# Predictions of a model fitted to DFT for possibly hypothetical materials

amorphous In74La13Mg13 oxide by ML-r²SCAN+rVV10 (remark: a learned potential made the glass) => density 6.43 g/cm³
a-ZnWOx (Zn:W = 85:15) by ML-r²SCAN+rVV10 (remark: a learned potential made the glass) => density 6.01 g/cm³
a-Si0.48Zn0.41P0.11Ox by ML-r²SCAN+rVV10 (remark: a learned potential made the glass) => density 3.26 g/cm³
amorphous Ti84Nb16 oxide by ML-r²SCAN+rVV10 (remark: a learned potential made the glass) => density 4.07 g/cm³